Neural-network predictions for materials that may not exist.

With ML-r2SCAN on a learned potential's paths, we obtain for boron vacancy hopping in Ca5Al3B4 (P4/mbm) (path: the easiest) a migration barrier of 2.2 eV.